Surrogate-model predictions

ML-estimated r2SCAN+rVV10 predicts that I4/mmm La2BiO2(103) on P63/mmc Na3Sb(10-10) (remark: this method failed a lab check: work of separation) has a work of separation W$_{sep}$ of 0.6 J/m2. ML-estimated r2SCAN+rVV10 predicts that a tetragonal NbAs(101)/orthorhombic SrGd$_2$O$_4$(100) stack (remark: this method failed a lab check: work of separation) has a work of separation W$_{sep}$ of 1.2 J/m2. ML-estimated r2SCAN+rVV10 gives a cubic Li(100)/hexagonal ZrB$_2$(11$\bar{2}$0) stack a work of separation W$_{sep}$ of 2.4 J/m2. ML-estimated r2SCAN+rVV10 predicts that an orthorhombic FeAl$_6$(100)/cubic Ir(110) stack has a work of separation W$_{sep}$ of 5.4 J/m2. ML-estimated r2SCAN+rVV10 gives a hexagonal Zr(10$\bar{1}$1)/tetragonal TaMoN(001) stack a work of separation W$_{sep}$ of 3.4 J/m2. ML-estimated r2SCAN+rVV10 gives a cubic Nb$_3$Te(111)/tetragonal CaHCl(001) stack (remark: this method failed a lab check: work of separation) a work of separation W$_{sep}$ of 0.6 J/m2. ML-estimated r2SCAN+rVV10 predicts that a rhombohedral Ti$_8$C$_5$(01$\bar{1}$2)/orthorhombic PtGeSe(010) stack (remark: this method failed a lab check: work of separation) has a work of separation W$_{sep}$ of 2.1 J/m2. ML-estimated r2SCAN+rVV10 gives a cubic LaZn(110)/monoclinic CuAl(11$\bar{2}$) stack a work of separation W$_{sep}$ of 2.4 J/m2. ML-estimated r2SCAN+rVV10 gives a cubic LaRu$_2$(100)/cubic ScB$_{12}$(110) stack a work of separation W$_{sep}$ of 3.9 J/m2. ML-estimated r2SCAN+rVV10 gives a hexagonal NbSe$_2$(0001)/tetragonal Cu$_2$HgSiTe$_4$(001) stack (remark: this method failed a lab check: work of separation) a work of separation W$_{sep}$ of 0.4 J/m2. ML-estimated r2SCAN+rVV10 predicts that a cubic CoGa(110)/cubic Cu$_3$TaTe$_4$(110) stack (remark: this method failed a lab check: work of separation) has a work of separation W$_{sep}$ of 1.1 J/m2. ML-estimated r2SCAN+rVV10 gives a hexagonal LaCu$_2$(0001)/cubic ZnS(111)B stack (remark: this method failed a lab check: work of separation) a work of separation W$_{sep}$ of 1.8 J/m2.